Surrogate-model predictions

Calculations on tetragonal CuAl$_{2}$(110) with a cubic LaS(100) overlayer with ML-predicted r²SCAN+rVV10 yield a work of separation of 1.6 J/m².